Output of a DFT surrogate for real and hypothetical materials (not first-principles results):

amorphous Se$_{82}$As$_{10}$S$_{8}$ was studied in ML-hybrid DFT (HSE06) (remark: a learned potential made the glass), where its estimated gap without tail states equals 2.22 eV.

amorphous Se$_{68}$Si$_{17}$Ge$_{15}$ was studied in ML-hybrid DFT (HSE06) (remark: a learned potential made the glass), where its estimated gap without tail states equals 2.54 eV.

amorphous Al$_{0.64}$Sc$_{0.26}$La$_{0.1}$O$_{1.5}$ was studied in ML-hybrid DFT (HSE06) (remark: a learned potential made the glass), where its estimated gap with tail states equals 5.33 eV.

Within ML-DFT (r2SCAN), amorphous Y$_{2}$O$_{3}$-MgO-SiO$_{2}$ (36.1 mol% Y$_{2}$O$_{3}$ and 16.3 mol% SiO$_{2}$, balance MgO) (remark: a learned potential made the glass) is found to have an estimated gap with tail states of 4.02 eV.

amorphous Sb23Ge5Te72 was studied in ML-r²SCAN+D3 (remark: a learned potential made the glass), where its estimated gap without tail states equals 0.87 eV.

amorphous Si40Al30Y30 oxynitride with 20% N was studied in ML-hybrid DFT (HSE06) (remark: a learned potential made the glass), where its estimated gap with tail states equals 4.57 eV.

amorphous TiO$_{2}$/MgO-doped SiO$_{2}$ (10 mol% TiO$_{2}$ and 8 mol% MgO) was studied in ML-DFT (r2SCAN) (remark: a learned potential made the glass), where its estimated gap with tail states equals 3.27 eV.

amorphous La$_{2}$O$_{3}$/Y$_{2}$O$_{3}$-doped SiO$_{2}$ (10.9 mol% La$_{2}$O$_{3}$ and 3.4 mol% Y$_{2}$O$_{3}$) was studied in ML-hybrid DFT (HSE06) (remark: a learned potential made the glass), where its estimated gap with tail states equals 5.85 eV.

Within ML-r²SCAN+D3, amorphous Se26Ga6S68 (remark: a learned potential made the glass) is found to have an estimated gap without tail states of 1.86 eV.

Within ML-hybrid DFT (HSE06), amorphous Si7Ga8S85 (remark: a learned potential made the glass) is found to have an estimated gap without tail states of 2.78 eV.

Within ML-DFT (r2SCAN), amorphous Al$_{2}$O$_{3}$-Sc$_{2}$O$_{3}$-La$_{2}$O$_{3}$-SiO$_{2}$ (17.1 mol% Sc$_{2}$O$_{3}$, 9.5 mol% SiO$_{2}$ and 7.6 mol% La$_{2}$O$_{3}$, balance Al$_{2}$O$_{3}$) (remark: a learned potential made the glass) is found to have an estimated gap with tail states of 4.19 eV.

amorphous Ta$_{2}$O$_{5}$-doped GeO$_{2}$ (9.3 mol% Ta$_{2}$O$_{5}$) was studied in ML-hybrid DFT (HSE06) (remark: a learned potential made the glass), where its estimated gap with tail states equals 4.90 eV.